Compound  Space group  System  Functional  Result
In3Ga4Sn4  Amm2  (013) facet  ML-BEEF-vdW, on RPBE's structures  energy of adsorption E_ad of sulfur at the BEEF-vdW level -0.55 eV
NaAlAs  C2/m  -  ML-r2SCAN meta-GGA  G 21.1 GPa